Learned estimates of DFT results (not calculations):

| compound | symmetry | case | theory | E_vac − E_VBM [eV] |
|---|---|---|---|---|
| Sn2OBr2·H2O | P42 | (101) face, from the bulk band edges | ML-hybrid DFT (HSE06) | 6.14 |
| K3BAs2 | C2/c | (001) face, from the bulk band edges | ML-hybrid DFT (HSE06) | 2.70 |
| RhAlO3 | P63/mmc | (21-30) face, from the bulk band edges | ML-DFT (r2SCAN) | 5.70 |
| RbCsSiTe2S | C2/m | (112) face, from the bulk band edges | ML-hybrid DFT (HSE06) | 4.85 |
| Hf2Mg2SrTe7 | P-31m | (2-1-12) face, from the bulk band edges | ML-hybrid DFT (HSE06) | 5.20 |
| Lu2NiO4 | Fd-3m | (100) surface, from the bulk band edges | ML-DFT (r2SCAN) | 4.87 |
| Cr3LiO8 | C2/m | (11-1) face, from the bulk band edges | ML-hybrid DFT (HSE06) | 8.83 |
| radium selenide | Pm-3m | (111) face, from the bulk band edges | ML-hybrid DFT (HSE06) | 4.35 |